Calculated results with some random noise added

diamond cubic silicon (Fd-3m, No. 227), nearest-neighbor Si_i–Pt_Si pair | approximate HSE06 (remark: Pt_Si–Si_i(+1) has rearranged away from the named sites; Pt_Si–Si_i(0) has rearranged away from the named sites) | ε(+/0) − Ev -0.05 eV
wurtzite aluminum nitride (P63mc, No. 186), nearest-neighbor S_N–Ge_Al pair | approximate HSE06 | ε(2+/0) − Ev 4.44 eV
alpha-quartz silica, nearest-neighbor V_O–C_O pair | approximate HSE06 (remark: C_O–v_O(0) has rearranged away from the named sites; C_O–v_O(-1) has rearranged away from the named sites) | ε(0/-) − Ev 4.38 eV
monoclinic zirconia (P21/c, No. 14), Ba_Zr defect | approximate HSE06 (remark: the host may rearrange around Ba_Zr(0)) | ε(0/2-) − Ev 1.92 eV
monoclinic hafnium oxide (P21/c, No. 14), nearest-neighbor O_i–S_O pair | approximate HSE06 (remark: S_O–O_i(+2) has rearranged away from the named sites; S_O–O_i(0) has rearranged away from the named sites) | ε(2+/0) − Ev 2.5 eV